Estimated by a model fitted to DFT

1. Cr2AlC(0001) (P63/mmc)/TiW(100) (Fd-3m) [bcc (100)] interface: estimated r²SCAN+rVV10 ideal work of separation (W_sep) 4.68 J/m^2
2. CuSe2(101) (Pnnm)/CoPt(100) (P4/mmm) interface: estimated r²SCAN+rVV10 ideal work of separation (W_sep) 2.63 J/m^2
3. R-3m Ba3As2O8(01-15) on P-3m1 SrMg2Bi2(10-11): estimated r²SCAN+rVV10 ideal work of separation (W_sep) 0.75 J/m^2
4. Re(10-10) (P63/mmc)/YIr2(111) (Fd-3m) interface: estimated r²SCAN+rVV10 ideal work of separation (W_sep) 4.67 J/m^2
5. P4/mmm FePt(101) on Fm-3m Pt(110): estimated r²SCAN+rVV10 ideal work of separation (W_sep) 3.75 J/m^2
6. Si-terminated V3Si(111) covered by CuZn(110): estimated r²SCAN+rVV10 (remark: this method has passed no lab check, and failed one on pairs that react) separation work 3.22 J/m^2
7. Fm-3m YSe(100) on Pm-3m LaZn(110): estimated r²SCAN+rVV10 ideal work of separation (W_sep) 1.08 J/m^2
8. MgMoO4(110) (C2/m)/CdS(110) (F-43m) interface: estimated r²SCAN+rVV10 ideal work of separation (W_sep) 0.41 J/m^2
9. Ta2Ni(110) (I4/mcm)/Ta2B(211) (I4/mcm) interface: estimated r²SCAN+rVV10 ideal work of separation (W_sep) 5.4 J/m^2
10. C2/m NbSb2(10-1) on Fm-3m ThN(100): estimated r²SCAN+rVV10 ideal work of separation (W_sep) 1.72 J/m^2
11. Sc3InN(110) (Pm-3m)/MgSe2(100) (Pa-3) interface: estimated r²SCAN+rVV10 (remark: this method failed a lab check: work of separation) ideal work of separation (W_sep) 3.08 J/m^2
12. Pm-3m HoRh(110) on I41/a CaWO4(101): estimated r²SCAN+rVV10 (remark: this method failed a lab check: work of separation) ideal work of separation (W_sep) 1.29 J/m^2